Neural-network predictions for possibly hypothetical materials

| Crystal | Space group | Case | Method | Result |
|---|---|---|---|---|
| P2O3 | P21/c | - | ML-r²SCAN+rVV10 | vibrational free energy (200 K) 76.2 meV/atom |
| ZrRhLiGa | No. 119 | - | ML-r²SCAN | elastic constant (C12) 100 GPa |
| Zr₅Sc₅NbPdPt₆ | No. 8 | - | ML-r²SCAN | magnetic moment 0.001 μB/atom |
| Zn₂₀Co₄Pd₂₁Pt₃ | No. 147 | - | ML-r²SCAN | mean interband ε2 from 800 to 2500 nm 45.0 |
| PuBr₂Cl₄ | No. 12 | - | ML-r²SCAN+rVV10 | distance to the next valence band of its spin 0.125 eV |
| Sr₄V₃Ge | No. 25 | - | ML-r²SCAN | states at the Fermi level 0.507 per eV per atom |
| NbPtSn | No. 62 | - | ML-r²SCAN | reflectance (550 nm) 50.0 % |
| PdSi7O16 | C2 | at 300 K | ML-r²SCAN | median lifetime (heat carriers) 3.37 ps |